Surrogate-model predictions

When rhombohedral SmSI (0001) on tetragonal Cu₂ZnGeSe₄ (001) is calculated with ML-r2SCAN+rVV10, the W_sep is 0.25 J m-2.

When P4/mmm TiAlN2(001) [rock salt (100)] on Pm-3m HoRh(110) is calculated with ML-r2SCAN+rVV10, the W_sep is 2.5 J m-2.

When cubic Lu₂Ti₂O₇ (110) on cubic PbTiO₃ (110) is calculated with ML-r2SCAN+rVV10, the W_sep is 1.24 J m-2.

When hexagonal Ru₂B₃ (101̄2) on orthorhombic Mo₂C (101) is calculated with ML-r2SCAN+rVV10, the W_sep is 4.75 J m-2.

We ran ML-r2SCAN+rVV10 on orthorhombic Co₂Si (001) on tetragonal Mo₅Si₃ (110) and found that its W_sep is 4.24 J m-2.

We ran ML-r2SCAN+rVV10 on orthorhombic Pd₂B (110) on tetragonal Ga₂AsP (100) [zincblende (110)] (remark: this method failed a lab check: work of separation) and found that its W_sep is 1.52 J m-2.

When CsCl-type NdZn (100) on hexagonal MnAs (101̄0) is calculated with ML-r2SCAN+rVV10, the W_sep is 2.43 J m-2.

We ran ML-r2SCAN+rVV10 on cubic HfRu (100) on trigonal Ta₂C (0001) and found that its W_sep is 5.74 J m-2.

When cubic CoSi₂ (110) on trigonal Ti₂O (0001) is calculated with ML-r2SCAN+rVV10, the W_sep is 4.99 J m-2.

We ran ML-r2SCAN+rVV10 on β-Ta₂N (0001) on cubic Rb₂O (111) (remark: this method failed a lab check: work of separation) and found that its W_sep is 0.48 J m-2.

We ran ML-r2SCAN+rVV10 on orthorhombic ScGe (010) on orthorhombic Bi₂O₂S (110) (remark: this method failed a lab check: work of separation) and found that its W_sep is 1.69 J m-2.

When β-Mo₂N (101) on cubic Laves phase HfMo₂ (110) is calculated with ML-r2SCAN+rVV10, the W_sep is 5.09 J m-2.